Please note that all values here are machine-learned estimates of the indicated method's results, not actual calculations or measurements. Some random noise has been added.

The ML-estimated r2SCAN number for the segregation energy (best interface site versus semiconductor bulk, negative values favour pile-up) of In substituting for Si at an interface site in the Ca5Ge3/Si(001) stack (remark: an idealized interface) is -1.30 eV.
This section concerns the Be-on-Ge substitution at the interface between amorphous SiO2 and Ge(001) (remark: an idealized interface; a learned potential made the glass), whose bulk-to-interface segregation energy in ML-estimated r2SCAN is about -2.49 eV.
The value we adopt for the ML-estimated r2SCAN segregation energy (energy change on moving the dopant from inside the semiconductor to its most stable interface site) of Ta at an interstitial site at an interface site in the HfGe/Si(111) stack (remark: an idealized interface) is about -3.4 eV.
Evaluating the interface segregation energy for Sn at a site normally held by Si at the Pd2Ge/SiGe(001) interface (remark: an idealized interface) with ML-estimated r2SCAN gives -0.1 eV.
The ML-estimated r2SCAN prediction for the segregation energy (dopant energy at the best interface site minus that inside the semiconductor) of the IrGe/SiGe(110) interface with P occupying one Si site (remark: an idealized interface) is about -1.24 eV.
The ML-estimated r2SCAN functional places the segregation energy per dopant atom for an interstitial Ag atom at the interface between amorphous Zn0.7Zr0.3O1.3 and Si(001) (remark: an idealized interface; a learned potential made the glass) at about -1.0 eV.
Q: What is the ML-estimated r2SCAN interfacial segregation energy for the Pt_i defect at the interface of Si(111) with an overlayer of PdCu3 (remark: an idealized interface)? A: about -2.1 eV.
Estimated segregation energy (energy change on moving the dopant from inside the semiconductor to its most stable interface site) for an interstitial O atom located at the Si(111)/Ti5Sn3 boundary (remark: an idealized interface) (ML-estimated r2SCAN): -0.4 eV.
Modelling Se on a host lattice site at the interface of YSi on Ge(110) (remark: an idealized interface) with ML-estimated r2SCAN, one finds that the segregation energy (dopant energy at the best interface site minus that inside the semiconductor) is -3.07 eV.
According to ML-estimated r2SCAN, the interfacial segregation energy for one S atom in place of a host Si atom at the boundary between SiGe(001) and a film of VPt3 (remark: an idealized interface) equals -2.48 eV.
The segregation energy (dopant energy at the best interface site minus that inside the semiconductor) that ML-estimated r2SCAN assigns to an interstitial Mo atom located at the Ge(111)/TiGe2 (C54) boundary (remark: an idealized interface) is about -2.79 eV.
Note that the ML-estimated r2SCAN best-site segregation energy (interface minus semiconductor interior) for Ag at an interstitial site where Tl meets SiGe(110) (remark: an idealized interface) is -2.54 eV.
Property: best-site segregation energy; system: the Ru_i defect located at the Si(110)/TaB2 boundary (remark: an idealized interface); ML-estimated r2SCAN value: about -2.1 eV.
ML-estimated r2SCAN predicts the segregation energy (minimum dopant energy over interface sites minus its energy within the semiconductor) for the Nb interstitial at the boundary between SiGe(001) and a film of amorphous HfO1.22N0.52 (remark: an idealized interface; a learned potential made the glass) to be -1.7 eV.
We consider the Zn_i defect at the In (body-centred tetragonal)/Si(110) interface (remark: an idealized interface), for which the ML-estimated r2SCAN solute segregation energy (energy with the dopant at its preferred interface site less that with it in the semiconductor) is -1.9 eV.
Based on ML-estimated r2SCAN, the segregation energy (negative when the best interface site is more stable than a site inside the semiconductor) for the amorphous Ba0.8La0.2O1.1/Si(001) interface with the Al interstitial (remark: an idealized interface; a learned potential made the glass) is estimated at about -3.3 eV.
ML-estimated r2SCAN dopant segregation energy (best interface site relative to the semiconductor interior, negative if the interface is preferred) for interstitial S located at the SiGe(001)/Ta5Si3 boundary (remark: an idealized interface): about -3.1 eV.
